Estimated by a model fitted to DFT

1. I4/mcm Co2B(101) on Cmcm VB(010): ML-predicted r2SCAN+rVV10 work of separation 5 J/m²